Surrogate-model predictions

AlN, S replacing N next to Y replacing Al (S(N)–Y(Al)) / ML-predicted HSE06 (remark: shallow levels aren't counted) / (0/-) acceptor level above the valence band 5.6 eV
C in Fd-3m, P on C's site next to W on C's site / ML-HSE06 / Eb (> 0 is attractive) for P(C)^{+} + W(C)^{0} ⇌ (P(C)–W(C))^{+} -0.2 eV
GaP, Ga vacancy next to interstitial K (V(Ga)–K(i)) / ML-estimated HSE06 (remark: shallow levels aren't counted) / (+/0) donor level above the valence band 0.05 eV
Si, substitutional Pd dopant next to a substitutional Zn dopant (Pd(Si)–Zn(Si)) / estimated HSE06 / Eb (> 0 is attractive) for p-type limit, EF = Ev 1.55 eV
low quartz (SiO2), F replacing O next to Sc replacing Si (F(O)–Sc(Si)) / estimated HSE06 / Eb (> 0 is attractive) for n-type limit, EF = Ec -0.28 eV
InP, As replacing In next to N replacing P (As(In)–N(P)) / surrogate HSE06 (remark: shallow levels aren't counted) / (2+/+) double donor level above the valence band 0.27 eV
h-BN in P63/mmc, antisite B on the N sublattice next to P replacing N (B(N)–P(N)) / estimated HSE06 / Eb (> 0 is attractive) for B(N)^{-} + P(N)^{0} ⇌ (B(N)–P(N))^{-} 0.55 eV
bixbyite In2O3 in Ia-3, K on In's site next to a vacancy of In / ML-estimated HSE06 / Eb (> 0 is attractive) for neutral pair from neutral constituents 2.59 eV
zircon-type HfSiO4, In replacing Si next to Sb replacing Si (In(Si)–Sb(Si)) / ML-estimated HSE06 (remark: shallow levels aren't counted) / (+/0) donor level above the valence band 0.54 eV
baddeleyite (ZrO2), C replacing O next to interstitial Mn (C(O)–Mn(i)) / estimated HSE06 (remark: shallow levels aren't counted) / (+/0) donor level above the valence band 3.1 eV
ZnO, Sc(i) diffusion, q = +3 / ML-estimated r²SCAN / migration barrier 1.08 eV
fluorite-type NiSi2, H(i) diffusion / estimated r²SCAN / migration barrier 0.5 eV
3C-SiC in F-43m, Cl on Si's site next to Zn on Si's site / estimated HSE06 (remark: shallow levels aren't counted) / (0/-) acceptor level below the conduction band 0.34 eV
β-Ga2O3, P(i) diffusion, q = +1 / ML-predicted r²SCAN / migration barrier 0.97 eV
Al2O3 in R-3c, I migration by the interstitial mechanism, corundum, charge -1 / ML-HSE06 / migration barrier 1.56 eV
MgO, Pt(i) diffusion, q = +2 / ML-estimated r²SCAN / migration barrier 1.26 eV